# Predictions of a model fitted to DFT for real and hypothetical materials

PrErF6 (space group Pc, monoclinic) / ML-r²SCAN (remark: 4f levels left out) / predicted band-gap energy: 7.71 eV
a-As25Ta39Te36 / ML-r2SCAN+rVV10 (remark: a learned potential made the glass) / formation energy: -0.24 eV atom⁻¹
Re(0001) on Zr-ended SrZrO3(010) (orthorhombic perovskite structure) / ML-r2SCAN+rVV10 (remark: this method failed a lab check) / interface separation energy: 1.59 J m-2
Y2ThGe4Si8O4 (space group R-3m, rhombohedral) / ML-HSE06 / predicted band-gap energy: 1.14 eV
β-Al1.25Ga0.75O3–β-Al1.25In0.5Ga0.25O3 heterointerface (substrate: β-Ga2O3(010)) / an ML model of a dielectric-dependent hybrid + spin-orbit coupling (remark: this method failed a lab check) / Ec(β-Al1.25In0.5Ga0.25O3) - Ec(β-Al1.25Ga0.75O3): -0.90 eV
Ba4TlNpO (space group I4mm, tetragonal) / ML-r2SCAN+rVV10 / bulk modulus K: 25.4 GPa
Ba2Al2Se5 (space group P-3m1, trigonal) / ML-r2SCAN+rVV10 (remark: without LO-TO splitting) / maximum zone-center phonon frequency (no LO-TO splitting): 464 cm-1
PrTm3S6 (space group P21/m, monoclinic) / ML-r2SCAN+rVV10 / modulus of rigidity (G): 40.1 GPa
hexagonal beta-copper thiocyanate, oxygen substituting for nitrogen / ML-r2SCAN with HSE06 band edges (remark: further charges may be stable) / (+/0) thermodynamic transition level above the valence band edge: 0.70 eV
PbC3O8 (space group P2, monoclinic) / ML-G0W0 with spin-orbit coupling / predicted band-gap energy: 4.04 eV
Gd2B6O9 (space group C2, monoclinic) / ML-r2SCAN+rVV10 / predicted band-gap energy: 1.99 eV
VSe (vanadium(II) selenide) (space group P63/mmc, hexagonal), (0001) facet, from the bulk band edges / ML-HSE06 / IP: 5.91 eV
amorphous 62.9Ta2O5–27.6HfO2–9.5Bi2O3 (mol%) / ML-r2SCAN+rVV10 (remark: a learned potential made the glass) / formation energy: -3.01 eV atom⁻¹
Sc4In3BiS12 (space group Pbcm, orthorhombic) / ML-r2SCAN and HSE06 / ε∞: 7.16
a-SiO2/(V,Ag)Ox/a-HfO2 (V:Ag = 75:25 in the interlayer) / ML-r²SCAN (remark: a learned potential made the glass; this method failed a lab check; the HfO2 is largely crystalline) / change in threshold voltage: -0.425 V
antimonene monolayer supported on Pd (110) / ML-r2SCAN+rVV10 / work of separation without relaxation: 3.13 J m-2
Fe6Si2N (space group I4/mmm, tetragonal) / ML-PBEsol / modulus of rigidity (G): 117 GPa
Y2Cu17 (space group R-3m, rhombohedral) / ML-r²SCAN / bulk modulus K: 132 GPa
Cd7Ag(BO3)6 (space group P-1, triclinic) / ML-r²SCAN / hole effective mass mp*: 4.9 m0
Fr3Co2Cl8 (space group Cmmm, orthorhombic) / ML-r2SCAN+U+rVV10 / plasma frequency: 0.68 eV
CsY4Sn2Ge3 (space group Imm2, orthorhombic) / ML-r²SCAN / modulus of rigidity (G): 26.1 GPa
ScLuS3 (space group Pmn21, orthorhombic) / ML-r²SCAN / modulus of rigidity (G): 36.6 GPa
monolayer α-In2Se3 (tetrahedral In down) on Zr(0001) / ML-r2SCAN+rVV10 / work of separation without relaxation: 5.83 J m-2
Eu(CLi3ON)2(LiCO2)3 (space group C2, monoclinic) / ML-r²SCAN / hole effective mass mp*: 17.6 m0